Na2PbSnF6 in R3, #146 / ML-r²SCAN / volume: 16.8 Å³ per atom
Rb8Ti4S3O9 in Fdd2 / ML-r²SCAN+rVV10 / volume: 22.6 Å³ per atom
KNa4TeF9 in F-43m, #216 / ML-r²SCAN / volume: 14.9 Å³ per atom
YCuNiS4 in P2_1/m, #11 / ML-r²SCAN / volume: 18.2 Å³ per atom
KTi4Ga2N7 in R-3m / ML-r²SCAN / volume: 11.0 Å³ per atom
C16H13PO2Se in Cc / ML-r²SCAN+rVV10 / volume: 10.8 Å³ per atom
Ca8Sb12P3N9 in Pmmm, #47 / ML-r²SCAN+rVV10 / volume: 21.5 Å³ per atom
Cu2PO3 in Pmma, #51 / ML-r²SCAN+U / volume: 12.3 Å³ per atom
Sr7Ag3Sn9PtAu13 in Cmmm / ML-r²SCAN / volume: 24.6 Å³ per atom
BGa in P-3m1, #164 / ML-HSE06+D3 / volume: 12.5 Å³ per atom
ordered Tb2Te1.5S1.5 in R3m, #160 / ML-HSE06+D3 / volume: 26.8 Å³ per atom
Sr2PdMn3Sn4 in P-4m2, #115 / ML-r²SCAN / volume: 24.3 Å³ per atom
Ca2Zr2SiGeO10 in C2/m, #12 / ML-r²SCAN / volume: 12.7 Å³ per atom
CsBaSb in P4/nmm / ML-r²SCAN+rVV10 / volume: 51.1 Å³ per atom
Y5Mo6O19 in P321, #150 / ML-r²SCAN / volume: 12.4 Å³ per atom
Dy6Zn3Cu2Bi2O18 in R-3m / ML-r²SCAN+rVV10 / volume: 12.9 Å³ per atom